- orthorhombic VICl$_{2}$ in No. 63: ML-r2SCAN+rVV10 saturation magnetisation μ_0M_s 0.140 T
- monoclinic HfScTa$_{3}$Hg$_{2}$O$_{10}$ in No. 12: ML-r2SCAN frequency of the strongest IR mode 452 cm⁻¹